ML-r2SCAN gives orthorhombic KHf<sub>2</sub>N<sub>3</sub> (Cmcm, no. 63) (calculated at 300 K) a monoisotopic lattice thermal conductivity of 9.3 W/m·K.
ML-r2SCAN+U+rVV10 predicts that triclinic Ba<sub>4</sub>Mn<sub>3</sub>WI<sub>2</sub>O<sub>9</sub> (P-1, no. 2) (calculated at 300 K) has a monoisotopic lattice thermal conductivity of 1.31 W/m·K.
ML-r2SCAN+U predicts that monoclinic NaLiNi<sub>2</sub>TeO<sub>6</sub> (C2/m, no. 12) (calculated at 300 K) has a monoisotopic lattice thermal conductivity of 5.8 W/m·K.
ML-r2SCAN+rVV10 predicts that monoclinic AlZnGaGeN<sub>4</sub> (Pm, no. 6) (temperature: 300) has a κ<sub>L</sub> (avg., isotopically pure, 300 K, r2SCAN-BTE) of 100 W/m·K.
ML-r2SCAN+rVV10 gives Re3HSe4 (P-1) (at 300 K) a monoisotopic lattice thermal conductivity of 6.6 W/m·K.
ML-r2SCAN gives Ca2CrTc2O12 (C2/c) (temperature: 300) a κ<sub>L</sub> (avg., isotopically pure, 300 K, r2SCAN-BTE) of 1.07 W/m·K.
ML-r2SCAN predicts that orthorhombic Al<sub>5</sub>P<sub>3</sub>Se<sub>2</sub>S (Pmm2, no. 25) (calculated at 300 K) has a monoisotopic lattice thermal conductivity of 20.2 W/m·K.
ML-r2SCAN predicts that orthorhombic Ca<sub>3</sub>MgGeN<sub>4</sub> (Pnna, no. 52) has a κ<sub>L</sub> (avg., isotopically pure, 300 K, r2SCAN-BTE) of 5.1 W/m·K.
ML-r2SCAN predicts that tetragonal Mg<sub>2</sub>ZnAs<sub>2</sub>O<sub>8</sub> (P-42<sub>1</sub>m, no. 113) (calculated at 300 K) has a monoisotopic lattice thermal conductivity of 4.5 W/m·K.
ML-r2SCAN predicts that mullite-type Al<sub>5</sub>O<sub>6</sub>(BO<sub>3</sub>) has a κ<sub>L</sub> (avg., isotopically pure, 300 K, r2SCAN-BTE) of 9.8 W/m·K.
ML-r2SCAN predicts that orthorhombic NaSTaO<sub>6</sub> (Ima2, no. 46) has a κ<sub>L</sub> (avg., isotopically pure, 300 K, r2SCAN-BTE) of 1.48 W/m·K.
ML-r2SCAN predicts that monoclinic ZrMoO<sub>5</sub> (P2<sub>1</sub>/c, no. 14) (calculated at 300 K) has a monoisotopic lattice thermal conductivity of 2.27 W/m·K.
ML-r2SCAN gives Ga4ZrO8 (Cmmm) a κ<sub>L</sub> (avg., isotopically pure, 300 K, r2SCAN-BTE) of 10.8 W/m·K.
ML-r2SCAN gives monoclinic YAgThTe<sub>4</sub> (P2<sub>1</sub>/m, no. 11) (calculated at 300 K) a monoisotopic lattice thermal conductivity of 0.89 W/m·K.
ML-r2SCAN+rVV10 gives orthorhombic LaLuS<sub>3</sub> (Cmcm, no. 63) (temperature: 300) a κ<sub>L</sub> (avg., isotopically pure, 300 K, r2SCAN-BTE) of 3.14 W/m·K.
ML-r2SCAN predicts that monoclinic CrI<sub>2</sub>·2H<sub>2</sub>O (C2/m, no. 12) (calculated at 300 K) has a monoisotopic lattice thermal conductivity of 1.67 W/m·K.